Formula; Symmetry; System; Functional; ΔE for site exchange of a nearby atom pair [eV]
Gd₂FeO₄; C2/m, no. 12; Gd_Fe + Fe_Gd antisite pair, charge: 0; ML-DFT (r2SCAN); 1.6
ZrSnO₄; P2/c, no. 13; Zr_Sn + Sn_Zr antisite pair, charge: 0; ML-DFT (r2SCAN); 0.1
BSe (boron monoselenide); R3̄m, no. 166; B_Se + Se_B antisite pair, charge: 0; ML-r2SCAN+rVV10; 4.3
Sr₃NiRhO₆; R3̄c, no. 167; Sr_Ni + Ni_Sr antisite pair, charge: 0; ML-DFT (r2SCAN); 2.2